{"formula": "Ti₃C₂Cl₂–monolayer WSSe (S side down) interface", "xc": "ML-r2SCAN+rVV10", "energy per unit area to separate the interface into unrelaxed slabs [J m-2]": 0.29}
{"formula": "Os (101̄0)–monolayer ZrNCl interface", "xc": "ML-r2SCAN+rVV10", "energy per unit area to separate the interface into unrelaxed slabs [J m-2]": 0.46}
{"formula": "TiS₂–monolayer MoSi₂N₄ interface", "xc": "ML-r2SCAN+rVV10", "energy per unit area to separate the interface into unrelaxed slabs [J m-2]": 0.29}
{"formula": "monolayer GaSe on NbS2", "xc": "ML-r2SCAN+rVV10", "energy per unit area to separate the interface into unrelaxed slabs [J m-2]": 0.27}
{"formula": "monolayer GaS on Fe(110)", "xc": "ML-r2SCAN+rVV10", "energy per unit area to separate the interface into unrelaxed slabs [J m-2]": 1.14}
{"formula": "Sb (0001)–monolayer PtS₂ interface", "xc": "ML-r2SCAN+rVV10", "energy per unit area to separate the interface into unrelaxed slabs [J m-2]": 0.26}
{"formula": "Td-MoTe₂–monolayer Bi₂Te₃ interface", "xc": "ML-r2SCAN+rVV10", "energy per unit area to separate the interface into unrelaxed slabs [J m-2]": 0.25}
{"formula": "MoSi₂ (110)–monolayer MoSSe (Se side down) interface", "xc": "ML-r2SCAN+rVV10", "energy per unit area to separate the interface into unrelaxed slabs [J m-2]": 0.77}
{"formula": "Pb (100)–monolayer ZrS₃ interface", "xc": "ML-r2SCAN+rVV10", "energy per unit area to separate the interface into unrelaxed slabs [J m-2]": 0.36}
{"formula": "Sn (100)–monolayer SnSe₂ interface", "xc": "ML-r2SCAN+rVV10", "energy per unit area to separate the interface into unrelaxed slabs [J m-2]": 0.70}
{"formula": "Ta₂Se–monolayer SnSe₂ interface", "xc": "ML-r2SCAN+rVV10", "energy per unit area to separate the interface into unrelaxed slabs [J m-2]": 0.45}
{"formula": "Al (110)–monolayer ZrS₃ interface", "xc": "ML-r2SCAN+rVV10", "energy per unit area to separate the interface into unrelaxed slabs [J m-2]": 1.38}